Surrogate-model predictions

## ZnSe, Ga interstitial carrying total charge +1, zinc-blende
ML-estimated r2SCAN results
long-range migration barrier: 0.95 eV

## rhombohedral LiTaO3, mobile interstitial Sb in charge state +5
estimated r2SCAN results
migration energy: 3.49 eV

## zinc-blende GaAs, interstitial Ni [+2]
ML-HSE06 results
energy barrier for diffusion (excluding formation): 0.75 eV

## GaSb, 0 state of the Ge_Ga-V_Ga pair, zinc-blende
estimated r2SCAN results
rate-limiting migration barrier: 1.61 eV

## TiO2 (I41/amd), interstitial As atom, q = -1, anatase
ML-estimated r2SCAN results
rate-limiting migration barrier: 1.25 eV

## SiC, S_i, q = -2, 4H
ML-r2SCAN results
migration barrier: 1.72 eV

## ZrO2, As_O–V_O pair with charge +1, monoclinic
ML-predicted HSE06 results
hopping barrier for long-range diffusion: 2.61 eV

## SnO2 (P42/mnm), Pt in interstitial configuration, q = +1, rutile
ML-predicted r2SCAN results
kinetic barrier to long-range diffusion: 0.65 eV

## quartz-type GeO2, C_O + V_O complex [0]
ML-estimated r2SCAN results
long-range migration barrier: 2.89 eV

## Al2O3 (R-3c), +2 state of Re on interstitial sites, corundum
ML-predicted r2SCAN results
migration enthalpy: 3.46 eV

## silicon, Sn_Si–V_Si pair, q = +1
ML-estimated r2SCAN results
activation energy for migration: 1.65 eV

## InP (F-43m), interstitial Sc diffusion, zinc-blende, charge +3
ML-r2SCAN results
long-range migration barrier: 1.63 eV

## NiSi2 (Fm-3m), Se migration by the vacancy mechanism, fluorite-type, on Ni's site, paired with a vacancy of Ni
ML-r2SCAN results
migration barrier: 3.16 eV

## ZnO (P63mc), +6 state of Te atom at an interstitial site, wurtzite
surrogate r2SCAN results
migration barrier: 2.45 eV

## C (Fd-3m), vacancy-mediated Ru diffusion, diamond-cubic, on C's site, paired with a vacancy of C, charge 0
ML-estimated HSE06 results
energy barrier for diffusion (excluding formation): 8.35 eV

## InGaAs2 (P-4m2), migration of interstitial ruthenium, ordered zinc-blende, charge +1
estimated HSE06 results
migration energy: 0.54 eV

## AlAs (F-43m), P migration by the interstitial mechanism, zinc-blende, charge -1
ML-predicted HSE06 results
migration barrier: 0.99 eV

## BAs (F-43m), La hopping via vacancies, zinc-blende, on B's site, paired with a vacancy of B, charge +3
estimated HSE06 results
migration barrier: 4.06 eV

## LaAlO3, Br in interstitial configuration, q = +1, rhombohedral
ML-predicted r2SCAN results
activation energy for migration: 1.5 eV

## HfO2 (Pca21), interstitial N atom in charge state -3, polar orthorhombic
surrogate r2SCAN results
migration enthalpy: 1.33 eV

## In2O3 (Ia-3), Ni migration by the vacancy mechanism, bixbyite, on In's site, paired with a vacancy of In, charge -3
estimated HSE06 results
migration barrier: 1.86 eV

## AlN (P63mc), interstitial As atoms with charge +3, wurtzite
surrogate r2SCAN results
hopping barrier for long-range diffusion: 1.54 eV

## SiO2, interstitial H, q = +1, α-quartz
estimated HSE06 results
migration barrier: 0.42 eV

## BeO (P63mc), vacancy-mediated La_Be (V_Be partner) in the -1 charge state, wurtzite
ML-estimated r2SCAN results
diffusion barrier: 2.74 eV